Compound  Space group  Case  Theory  Result
La6 Li1 N3 Se2  C2/m  -  ML-r2SCAN+rVV10  A^U 0.48
Pd1 Rh1 Te4  C2/m  -  ML-r2SCAN+rVV10  ωp,min 3.52 eV
Cd7 Te8 Zn1  F-43m  neutral vacancy on the Cd sublattice (VCd), Cd-rich  ML-r2SCAN+rVV10  change in net magnetisation 0.00 μ_B
C1 Co1 Hg1 Y2  P4/mmm  -  ML-r²SCAN  minimum unscreened plasma energy over polarizations 2.94 eV
Fe3Pd4Si8  I4/mmm  -  ML-r²SCAN  μ_0M_s 0.006 T
Au3 Cu1 Sc4  R-3m  -  ML-r²SCAN  ε″ (interband, 0.75 eV) 29.6
Ag2 Ba1 Ge1 Se4  I222  -  ML-r2SCAN+rVV10  estimated slope of the minimum direct gap vs. ln(V/V0) 2.73 eV
Y5Rh2O12  Pmn21  at 300 K  ML-r2SCAN+U  frequency at 90% cumulative lattice thermal conductivity 154 1/cm
KCu2H3Se2O10  C2/m  -  ML-r²SCAN  magnetic moment 0.001 μ_B/atom
Al9 C2 Ta8 Ti5  C2/m  -  ML-r²SCAN  energy of the lowest plasmon mode 19.0 eV
Al2 Ca1 Te4  I-4  -  ML-r2SCAN+rVV10  cohesive energy (E_coh) 3.66 eV per atom
Ga5P3Te2S  Pmm2  -  ML-r²SCAN  max. e31,f (clamped film) 0.178 C/m2